Estimates, from a fitted model

For each compound: ML-estimated volume per atom V₀ [Å³ per atom]; ML-estimated volume modulus [GPa]; ML-estimated Debye temperature [kelvins]; ML-estimated melting point T_m [K]; ML-estimated Young modulus [GPa]
LaAs₃O₉: 13.6, 82, 362, 1239, 92
Cs₃HfO₃F: 24, 36.3, 179, 1276, 38.9
NaLaAg2S2O9: 13.4, 69, 311, 1060, 58
Fe₀.₉₄₃₇Co₀.₀₄₉₇Ti₀.₀₀₁₈Mn₀.₀₀₂₈S₁.₀₀₂: 16.0, 67, 318, 1371, 87
NdAl₄Ni: 17.9, 92, 423, 1421, 144
Bi2Cl14NV: 27, 11.7, 143, 393, 14.8
RbNa₃Zn₁₂Ag₂As₁₀: 21, 48.9, 247, 1175, 67
Cu₇P₂H₇C₂IBr: 13.8, 40.2, 262, 762, 49.9
Ge₂H₁₀Tb₆O₇: 11.5, 88, 374, 1380, 117
Zr₄Cu₂O: 16.6, 144, 281, 1668, 150
Ag3P15I2: 22, 41.3, 267, 951, 61
TaNiSb₂: 19.4, 119, 273, 1477, 148
GeAs₂H₁₈C₆F₄: 10.4, 8.9, 227, 295, 12.2
KCdBr3: 30, 20.2, 155, 703, 24.4
CuNiSe₂: 17.9, 77, 239, 1017, 63
K₂Mn₂Co₃F₁₂: 13.5, 67, 378, 1150, 73
CuH₃C₂SN₃Cl₂: 13.8, 17.4, 252, 492, 22.9
In₅Si: 25, 46.4, 131, 453, 22.8
Ca4GeSeCl2O7: 16.1, 60, 369, 1486, 73
ErCu₀.₇₅Sn₂.₂₅Se₂ClO₈: 15.8, 61, 306, 1274, 81
Cs₂Hf₄H₁₆Pb₃I₈O₄: 22, 16.3, 134, 703, 22.1
KLiF2: 13.7, 41.9, 431, 1028, 59
GdS₀.₉Se₀.₁F: 17.3, 101, 330, 1875, 130
Y₂CuSb₃: 25, 72, 251, 1536, 84